Surrogate-model predictions

Migration of interstitial Br in BeO (P63mc) (wurtzite, charge +1) was studied in estimated r2SCAN, where its migration barrier equals 1.7 eV.

A single O interstitial directly beside an extra C atom between lattice sites in beta-Si3N4 (P63/m) was studied in ML-estimated HSE06 (remark: shallow levels aren't counted), where its 0/-1 charge-state transition energy above the VBM equals 3.11 eV.

Within estimated HSE06, a Mo atom occupying a Ga site next to an O_i interstitial in β-Ga2O3 is found to have a binding energy when E_F lies at the conduction band's bottom of 0.81 eV.

Within ML-HSE06, the nearest-neighbour configuration of interstitial F and Pd substituting for Ge in diamond-cubic Ge (Fd-3m) is found to have an energy released by the reaction Pd_Ge(+1) + F_i(-1) → Pd_Ge–F_i(0) of 0.65 eV.

A complex of a Sn_In substitution and a Co_i interstitial in CuAu-I ordered InGaAs2 (P-4m2) (an ordered alloy) was studied in ML-estimated HSE06, where its neutral complex dissociation energy equals -0.34 eV.

Within ML-estimated HSE06, a complex of Nb substituting for Mo and a C interstitial in bulk 2H-MoS2 is found to have a reaction energy gain for Nb_Mo(-1) + C_i(+2) → Nb_Mo–C_i(+1) of 1.2 eV.

A nearest-neighbor pair of iodine on the oxygen site and hafnium at a copper site in cuprite Cu2O was studied in surrogate HSE06, where its neutral-state association energy equals 1.41 eV.

Within ML-predicted HSE06, the first-neighbour pair formed by Sn on the Ga sublattice and the Cl_N substitutional defect in wurtzite GaN (P63mc) is found to have an association energy for Cl_N(0) + Sn_Ga(+1) → Cl_N–Sn_Ga(+1) of 0.42 eV.

Within ML-estimated HSE06, Co_i in charge state 0 in Al2O3 (corundum) is found to have a diffusion barrier of 1.69 eV.

Within surrogate HSE06, a single In atom replacing Ga adjacent to an extra K atom between lattice sites in zinc-blende GaAs is found to have a Fermi-level-dependent binding energy at mid-gap of 0.05 eV.

Within surrogate HSE06, N replacing an O atom next to substitutional P on the O sublattice in monoclinic HfO2 is found to have a binding energy at E_F = the host's own trapped hole's level of -3.4 eV.

C on O's site next to Ga on O's site in bixbyite Sc2O3 was studied in ML-estimated HSE06 (remark: shallow levels aren't counted), where its transition level above valence band (+7/+6) equals 1.48 eV.

Within ML-estimated HSE06, a La atom occupying a Zr site next to a Fe atom at an interstitial site in monoclinic ZrO2 (remark: shallow levels aren't counted) is found to have a thermodynamic charge transition level (0/-1) from the valence band of 3.9 eV.

Within estimated HSE06, the nearest-neighbour pair of the Cl_C substitutional defect and one O atom in place of a host C atom in 3C-SiC (remark: shallow levels aren't counted) is found to have a CBM-referenced depth of ε(+2/+1) of 0.48 eV.

Within ML-HSE06, Fe on B's site next to Sr on B's site in h-BN (P63/mmc) (remark: shallow levels aren't counted) is found to have a 0/-1 thermodynamic level (from VBM) of 2.6 eV.

The nearest-neighbour configuration of the Si_In substitutional defect and Mo substituting for In in bixbyite In2O3 (Ia-3) was studied in ML-predicted HSE06, where its binding energy (positive if they attract) (Mo_In(+1) + Si_In(+1) → Mo_In–Si_In(+2)) equals -0.07 eV.

Within estimated r2SCAN, Te_Ta–V_Ta pair in rock-salt TaC is found to have a migration enthalpy of 4.78 eV.

Within estimated HSE06, the Mn_Zn-V_Ga complex in InGaZnO4 (P2/m) (an ordered alloy) is found to have a neutral binding energy of 0.67 eV.

Be_Ti bound to a nearest-neighbour Ti vacancy, q = -6 in TiO2 (P42/mnm) (rutile) was studied in estimated HSE06, where its migration enthalpy equals 1.46 eV.

Within estimated HSE06, the first-neighbour pair formed by Cr at an interstitial site and the Cr-on-C substitution in cubic diamond (C) is found to have a defect-pair binding energy for Cr_C(0) + Cr_i(+1) → Cr_C–Cr_i(+1) of 2.04 eV.

Within ML-estimated HSE06, Zr on the B site paired with a B vacancy carrying total charge -2 in zinc-blende BAs is found to have an activation energy for migration of 3.8 eV.

Interstitial Ga next to interstitial O in zinc-blende GaP was studied in ML-estimated HSE06, where its charge-conserving binding energy for Ga_i(-1) + O_i(0) → Ga_i–O_i(-1) equals 0.43 eV.

Within ML-HSE06, Fe on Hf's site next to interstitial Fe in Hf0.5Zr0.5O2 in hafnia's polar orthorhombic form, with Hf and Zr in alternate (001) planes is found to have a binding energy (positive if they attract) (Fe_Hf(-1) + Fe_i(+2) → Fe_Hf–Fe_i(+1)) of 1 eV.

Within ML-predicted r2SCAN, Si migration by the interstitial mechanism in LaAlO3 (R-3c) (rhombohedral, charge +2) is found to have a diffusion barrier of 1.76 eV.